Estimates, from a fitted model

# ML-estimated total thermal conductivity [W m⁻¹ K⁻¹]; ML-estimated mean atomic volume [Å³]
K0.75Li0.25NbO3 2.2 13.21
Rb2HgCl4 0.62 32.6
SbSF 1.7 20.9
AgO3S6 1.5 19.91
CuMnS2 5.6 18.27
Ir3C12P2O12 5.3 17.51
CoI3 1.1 33.9
Sc6FeBi2 2.2 22.6
SiEuS2 2.0 23.3
Mn3Ge2Te6 1.6 27.6
RbTmSe2 2.3 29.5
Al0.2TlIn0.8Te2 0.38 32.1
Na2NiN2 5.4 14.22
AgErSeO0.95S0.05 1.3 17.99
Ca4ErSe10B3 1.0 24.1
ScCu3Te4 14 24.7
ZnAsAg 1.6 18.55
Nd2Se7Si2 0.79 25.8
Zn0.25Mg0.75Se 4.9 25.1
LaMg4Ge 1.6 24.3
Zn0.87Be0.13S 5.6 19.06
EuSbSe2O (P4/nmm) 1.3 22.5
SrSnS3 (Pm-3m) 1.2 23.1
Cu0.68Tl0.12Ag0.18InSe2 1.2 25.2
Fe7Se10 3.0 18.04
FeI3 1.1 35.6
CaCu2As2 15 17.78
KNa5O3 3.6 15.27
RbNa2I3 0.9 39.0
Ag3TaO3.7Se0.3 0.70 14.83
Ga2CuSnO6 5.1 11.08
MgAl2Se4 2.5 23.8